# Estimates from a network trained on simulations for known or invented materials (not simulated directly)

We ran ML-r2SCAN+rVV10 with HSE06 band edges on Cmcm Pd3S(001) on P63/mmc WS2(0001) (remark: this method failed a lab check) and found that its p-type SBH is 0.8 eV.